Formula, Space group, Case, Functional, Remark, Result
GaP(110) grown on CsF(100), -, -, ML-r2SCAN+rVV10 with HSE06 band edges, -, ΔEv (GaP relative to CsF) 1.83 eV
HgRbCl6, "P1, no. 1", -, ML-r2SCAN+rVV10, -, K0 11.9 GPa
Ge3TeSe2, "P3m1, no. 156", "Pd at the Se position (PdSe), optimal growth conditions for forming the defect", ML-r2SCAN+rVV10 with HSE06 band edges, further charges may be stable, defect formation energy E^f for a mid-gap Fermi level 1.17 eV
NaF(100)/ZrSe3(001) stack, -, -, ML-r2SCAN+rVV10, this method failed a lab check, work of interfacial separation 0.24 J/m²
TiZn3 on AlGaN2(000-1), -, -, ML-r2SCAN with HSE06 band edges, this method failed a lab check, Schottky barrier Φn 1.90 eV
Zn3Sn2Sb6PbO24, "Pm, no. 6", -, ML-r2SCAN, -, predicted band gap Eg 1.00 eV
CrLa2O6, "C2/c, no. 15", -, ML-r2SCAN, -, low-frequency dielectric constant 17.5
Mo6LaS8, "R-3, no. 148", (01-12) facet, ML-r2SCAN, -, r²SCAN ΔE_ads(H) 0.09 eV
Hf(10-10)/1L PbI2 contact, -, -, ML-r2SCAN+rVV10 with HSE06 band edges, this method failed a lab check, Schottky barrier Φn 0.94 eV
non-crystalline Sb12Si7Te81, -, -, ML-r2SCAN+D3, a learned potential made the glass, energy of formation per atom 0.06 eV per atom
Pt4SrGe12, "Im-3, no. 204", (111) facet, ML-r2SCAN+rVV10, -, surface formation energy 1.10 J/m²
AlP, "F-43m, no. 216", In at the Al position (InAl), ML-r2SCAN with HSE06 band edges, further charges may be stable, (+/0) charge transition level above the VBM 0.01 eV
Pd2PtZn8, C2/m, (10-1) surface, ML-r2SCAN, -, surface formation energy 1.14 J/m²
amorphous Si57Ti31Ta12 oxide, -, -, an ML model of a learned potential, -, mass density ρm 3.20 g/cm³
Ru(0001)/1L PdSe2 contact, -, -, ML-r2SCAN+rVV10 with HSE06 band edges, this method failed a lab check, Schottky barrier Φn 1.07 eV
Ba4Sb2O(001) grown on GdNbO4(110), -, -, ML-r2SCAN+rVV10 with HSE06 band edges, 4f levels left out, ΔEv (Ba4Sb2O relative to GdNbO4) 3.97 eV
"LaGa2/Si(111), with Mg segregated at the interface", -, -, ML-r2SCAN with HSE06 band edges, this method failed a lab check, Schottky barrier Φn 0.39 eV
TiBaO3, "R3m, no. 160", "Ta at the Ti position (TaTi), optimal growth conditions for forming the defect", ML-r2SCAN with HSE06 band edges, further charges may be stable, defect formation energy E^f for a mid-gap Fermi level -1.41 eV
CoRh2Pt, P4/mmm, -, ML-r2SCAN+rVV10, -, G-modulus 129 GPa
Mo(110) on SnO2(101) (rutile structure), -, -, ML-r2SCAN+rVV10 with HSE06 band edges, -, Schottky barrier Φn -0.31 eV
Ta2RaO6, "P-1, no. 2", "(10-1) facet, from the bulk band edges", ML-r2SCAN, -, ionisation energy 6.39 eV
NiB(010)/NbO(100) stack, -, -, ML-r2SCAN+rVV10, this method failed a lab check, work of interfacial separation 3.91 J/m²
Lu3GaTeS5, C2/m, -, ML-r2SCAN, -, effective mass of holes 0.79 m_e
Ru3CuZn2Sc3, "Cm, no. 8", (110) facet, ML-r2SCAN, -, work function Φ 3.66 eV